These calculated values have been blurred a little, so none is exact.

For reference, the approximate HSE06 binding energy E_b (neutral pair from neutral constituents, positive means attraction) for N on O's site next to Sr on Zr's site in monoclinic ZrO2 (P21/c) (remark: N_O–Sr_Zr(0) has rearranged away from the named sites; the host may rearrange around N_O–Sr_Zr(0); the host may rearrange around Sr_Zr(0)) is about 2.79 eV.
The approximate HSE06 number for the binding energy E_b (C_S^× + Va_Mo^× → (C_S–Va_Mo)^×, positive means attraction) of C on S's site next to a vacancy of Mo in 2H-MoS2 (P63/mmc) (remark: C_S–v_Mo can rearrange into a lower defect) is about 2.71 eV.
For the migration barrier in all three dimensions for Ta migration by the interstitial mechanism in CdTe (F-43m, zinc-blende, charge +2, unpaired electrons: 3) (remark: The search reached its limit of time before it had tried every likely hop, so a lower path is likelier than usual; If the spin changes on the way, to 1 unpaired electrons, the barrier in r2SCAN could be as low as 0.87 eV), the approximate r²SCAN value is 1.18 eV.
For the binding energy E_b (Fermi energy at the valence band edge, positive means attraction) for C on As's site next to a vacancy of As in cubic BAs (F-43m) (remark: C_As–v_As(0) can rearrange into a lower defect; v_As(+1) can rearrange into a lower defect), the approximate HSE06 value is about 0.99 eV.
For reference, the approximate r2SCAN+rVV10 with HSE06 band edges hole barrier from the film into the substrate for a RuSi(100) [P213]/Ba3As14(001) [P21/c] stack is about 1.04 eV.
Within the approximate r²SCAN approximation, the energy of the substitutional solute deep inside the Si region, relative to the primary interface site for the Si0.75Ge0.25/Si(110) heterojunction with Te on an interfacial Ge or Si site (1.19×10¹⁴ per cm²) (remark: the alloy is an ordered stand-in) takes the value about 0.02 eV.
For a vacancy–P defect pair (Va_O–P_Si) in zircon-type HfSiO4, the binding energy E_b (Fermi energy at the valence band edge, positive means attraction) at the approximate HSE06 level of theory is about -0.92 eV.
We report the approximate r2SCAN+rVV10 with HSE06 band edges hole barrier from the film into the substrate for a CaGeN2(110) [I-42d]/CaO2(001) [I4/mmm] stack as about 0.9 eV.
The migration energy barrier along the [0 0 1] direction obtained with approximate r²SCAN for Hf migration by the vacancy mechanism in ZrO2 (P21/c, monoclinic, on Zr's site, paired with a vacancy of Zr, charge -4) is 2.71 eV.
As for a Si–Be defect pair (Si_B–Be_B) in h-BN, the (+/0) CTL above the VBM with approximate PBE0 comes out at 0.34 eV.
Note that the approximate HSE06 E_m in the (0 0 1) plane for Cr migration by the interstitial mechanism in YOF (R-3m, rhombohedral, charge +3, unpaired electrons: 3) (remark: r2SCAN's barrier changed by +0.56 eV from the smaller supercell to the larger, so it may not be converged in the cell's size; In r2SCAN the search met a form with two or more host atoms on other elements' sites, 2.6 eV under the path's top) is about 3.37 eV.
Evaluating the unrelaxed work of separation W_sep for NbC(100)/ML ZrSe2 with approximate r2SCAN+rVV10 gives about 1.1 J/m^2.
For PbI2 on In2Se3-down (remark: this method failed a lab check: barrier for holes), approximate r2SCAN+rVV10 with HSE06 band edges gives the hole barrier from the bottom layer into the top layer as about 2.44 eV.
The short answer is that the approximate HSE06 metastable (-/2-) CTL below the CBM for a Li–F defect pair (Li_Be–F_O) in wurtzite BeO is 1.6 eV.
In this work, the binding energy E_b (Fermi energy at the conduction band edge, positive means attraction) for a F–Mg defect pair (F_i–Mg_Si) in α-quartz SiO2 (remark: Mg_Si–F_i(-3) may not be converged; Mg_Si–F_i can rearrange into a lower defect; F_i can rearrange into a lower defect) at the approximate HSE06 level is about -0.81 eV.
Here the electron injection barrier for Co(0001) bonded to GeO2(100) (rutile structure) (remark: the interface didn't stay intact) is given by approximate r2SCAN+rVV10 with HSE06 band edges as 0.0 eV.
With approximate r²SCAN, the E_seg at the most stable site for Au-doped Co at 550 K is -1.06 eV.
